# Estimates from a network trained on simulations for known or invented materials

A (001)-oriented surface of Hg3SeS2 (C2) (from the bulk band edges) was studied in ML-r²SCAN+rVV10, where its valence band maximum below the vacuum level equals 5.9 eV.

Within ML-HSE06, a (112)-oriented surface of CdMgTe2 (P-4m2) (from the bulk band edges) is found to have a valence band maximum below the vacuum level of 6.1 eV.

Within ML-r²SCAN+rVV10, a (112)-oriented surface of NiIn2Se4 (I-42d) (from the bulk band edges) is found to have a valence band maximum below the vacuum level of 5.7 eV.

Within ML-HSE06, the (100) surface of Li15Ce3Th2Bi10 (Cmmm) (from the bulk band edges) is found to have a valence band maximum below the vacuum level of 3.6 eV.

Within ML-r²SCAN+rVV10, a (310)-oriented surface of HgCu2SiS2Se2 (I-43d) (from the bulk band edges) is found to have a valence band maximum below the vacuum level of 5.3 eV.

The (110) surface of CaAg2HfO4 (P42/nnm) (from the bulk band edges) was studied in ML-r2SCAN, where its valence band maximum below the vacuum level equals 5.2 eV.

A (33-1)-oriented surface of Li6PS5I (Cc) (from the bulk band edges) was studied in ML-r2SCAN, where its valence band maximum below the vacuum level equals 5.9 eV.

A (10-10)-oriented surface of YKTe2 (P6_3/mmc) (from the bulk band edges) was studied in ML-r²SCAN+rVV10, where its valence band maximum below the vacuum level equals 4.5 eV.